Estimates, from a fitted model

Columns: ML-estimated electrical resistivity [μΩ cm]; ML-estimated shear modulus [GPa]; ML-estimated linear thermal expansion coefficient [×10⁻⁶ K⁻¹]; ML-estimated enthalpy of formation ΔH_f [eV/at.]
LiSi4Ni, 34.1 63 12 -0.26
Ru<sub>4</sub>CsO<sub>8</sub>, 357 49.2 12 -1.2
Ir<sub>2</sub>NiSe<sub>4</sub>, 289 38.6 11 -0.34
Au3CeSi, 59 34.5 15 -0.61
Sb<sub>17</sub>Se<sub>15</sub>, 126 19.7 18 -0.21
AlNb<sub>4</sub>N<sub>3</sub>, 105 123 9 -1.0
ZrV2Ge [Pm-3n], 94 71 9 -0.55
Er6CoS4, 138 43.9 12 -1.7